# Estimates from a network trained on simulations for real and hypothetical materials

ML-r2SCAN+rVV10 run on CuZn(110) on top of VSi-terminated V3Si(001) (remark: this method failed a lab check) finished: work of separation W_sep = 3.41 J/m^2
ML-r2SCAN+rVV10 run on Ir(111) on top of CoSi(001) (remark: this method failed a lab check) finished: work of separation W_sep = 4.32 J/m^2